Surrogate-model predictions

crystal & symmetry & case & functional & remark & result \\
\hline
ordered Hf0.5Zr0.5O2 & No. 7 & F-C pair (F_O–C_i), ordered alloy phase & ML-DFT-HSE06 & - & binding energy of the complex for F_O[−1] + C_i[−2] + 2 e⁻ -> (F_O–C_i)[−5] (positive means attraction) 1.04 eV \\
low quartz (SiO2) & - & Sn-Fe pair (Sn_Si–Fe_i) & ML-estimated DFT-HSE06 & shallow levels aren't counted & trap depth Ec − Et (+1/0) 4.06 eV \\
bixbyite In2O3 & Ia-3 & Be on In's site next to Sc on In's site & surrogate DFT-HSE06 & - & binding energy of the complex for neutral pair from neutral constituents (positive means attraction) 0.18 eV \\
CaF2 & Fm-3m & N on F's site next to interstitial Na & ML-predicted DFT-HSE06 & - & binding energy of the complex for N_F[+3] + Na_i[+1] -> (N_F–Na_i)[+4] (positive means attraction) -1.15 eV \\
wurtzite GaN & P63mc & Ge on Ga's site next to Nb on Ga's site & ML-estimated DFT-HSE06 & - & binding energy of the complex for Ge_Ga[+1] + Nb_Ga[+2] -> (Ge_Ga–Nb_Ga)[+3] (positive means attraction) -0.88 eV \\
alpha-Al2O3 & - & Be-Se pair (BeAl–SeO) & ML-predicted DFT-HSE06 & shallow levels aren't counted & trap level Et − Ev (+1/0) 2.02 eV \\
monoclinic HfO2 & No. 14 & Be-vacancy pair (BeHf–VHf) & ML-estimated DFT-HSE06 & - & binding energy of the complex for Be_Hf[−2] + V_Hf[−2] -> (Be_Hf–V_Hf)[−4] (positive means attraction) 0.6 eV \\
3C-SiC & F-43m & W on C's site next to a vacancy of C & ML-predicted DFT-HSE06 & shallow levels aren't counted & trap level Et − Ev (+1/0) 1.83 eV \\
zinc-blende GaP & - & Co-P pair (Co_i–P_i) & surrogate DFT-HSE06 & - & binding energy of the complex for EF = Ev + Eg/2 (positive means attraction) 1.09 eV \\
bulk 2H-WSe2 & No. 194 & interstitial Ga diffusion, neutral charge state & surrogate DFT-r2SCAN & - & migration barrier 1.39 eV \\
beta-Ga2O3 & No. 12 & N-N pair (N_O–N_i) & ML-DFT-HSE06 & shallow levels aren't counted & trap level Et − Ev (0/−2) 3.58 eV \\
β-Si3N4 & P63/m & Si on N's site next to Te on N's site & ML-predicted DFT-HSE06 & shallow levels aren't counted & trap level Et − Ev (+3/+2) 0.06 eV \\
monoclinic ZrO2 & No. 14 & Hf-W pair (HfZr–WZr) & ML-predicted DFT-HSE06 & - & binding energy of the complex for Hf_Zr[0] + W_Zr[+1] -> (Hf_Zr–W_Zr)[+1] (positive means attraction) 0.03 eV \\
cuprite Cu2O & No. 224 & interstitial Lu diffusion, 1+ charge state & surrogate DFT-r2SCAN & - & migration barrier 0.47 eV \\
molybdenite (MoS2) & No. 194 & C-Zn pair (CS–ZnMo) & ML-predicted DFT-HSE06 & shallow levels aren't counted & trap level Et − Ev (−1/−2) 0.86 eV \\
diamond-cubic Si & No. 227 & diffusion of Si-site Ti via Si vacancies, 2+ charge state & ML-estimated DFT-r2SCAN & - & migration barrier 1.77 eV \\
wurtzite AlN & P63mc & B on Al's site next to In on Al's site & ML-DFT-HSE06 & shallow levels aren't counted & trap level Et − Ev (+1/0) 0.64 eV \\
diamond-cubic Ge & Fd-3m & P on Ge's site next to interstitial Li & ML-estimated DFT-HSE06 & - & binding energy of the complex for neutral pair from neutral constituents (positive means attraction) 0.02 eV \\
zinc-blende AlAs & No. 216 & W-C pair (W_Al–C_i) & ML-predicted DFT-HSE06 & - & binding energy of the complex for W_Al[+2] + C_i[0] -> (W_Al–C_i)[+2] (positive means attraction) 1.06 eV \\
rutile GeO2 & P42/mnm & La on Ge's site next to interstitial Na & ML-estimated DFT-HSE06 & shallow levels aren't counted & trap level Et − Ev (+2/+1) 0.18 eV \\
zinc-blende GaAs & F-43m & Ba on Ga's site next to Ge on Ga's site & ML-estimated DFT-HSE06 & - & binding energy of the complex for p-type limit, EF = Ev (positive means attraction) 0.01 eV \\
zinc-blende Si0.5Ge0.5 & - & Bi-F pair (BiGe–FGe), ordered alloy phase & ML-DFT-HSE06 & shallow levels aren't counted & trap level Et − Ev (+2/0) 0.52 eV \\
h-BN & - & Al on B's site next to Cu on B's site & ML-estimated DFT-HSE06 & - & binding energy of the complex for Al_B[0] + Cu_B[0] -> (Al_B–Cu_B)[0] (positive means attraction) 0.7 eV \\
ZrSiO4 & No. 141 & N-Sb pair (NO–SbSi) & surrogate DFT-HSE06 & - & binding energy of the complex for p-type limit, EF = Ev (positive means attraction) -1.45 eV \\